Estimates for ideal, clean interfaces

ML-estimated r2SCAN+rVV10 gives P63/mmc Zn(0001) on P21/c Pt5Se4(001) a work of separation W_sep of 1.3 J m-2. ML-estimated r2SCAN+rVV10 predicts that α-Ta(110) grown on rhombohedral lithium tantalate (11-20) (remark: this method failed a lab check: work of separation) has a work of separation W_sep of 2.4 J m-2. ML-estimated r2SCAN+rVV10 gives Pnnm Ti2Se(110) on Fm-3m Ir(110) a work of separation W_sep of 5.5 J m-2. ML-estimated r2SCAN+rVV10 gives cubic lanthanum tristannide (100) grown on cubic Nb3Pt(100) a work of separation W_sep of 3 J m-2. ML-estimated r2SCAN+rVV10 gives rhodium(111) deposited on N-terminated antiperovskite-structured Ti3AlN(111) (remark: this method has passed no lab check, and failed one on pairs that react) a work of separation W_sep of 4.4 J m-2. ML-estimated r2SCAN+rVV10 gives cubic lithium selenide (110) grown on orthorhombic potassium cuprate(III) (110) a work of separation W_sep of 0.6 J m-2. ML-estimated r2SCAN+rVV10 gives orthorhombic ditungsten carbide (010) grown on hexagonal tungsten diboride (0001) a work of separation W_sep of 5.9 J m-2. ML-estimated r2SCAN+rVV10 predicts that Cmcm TaB(010) on P63/mcm Ti5Si3(10-11) has a work of separation W_sep of 5.1 J m-2.